{"compound": "F6Ni3O2Zr", "space_group": "P-3m1", "method": "ML-r²SCAN+rVV10", "hole mass (in the ab plane) [m_e]": 3}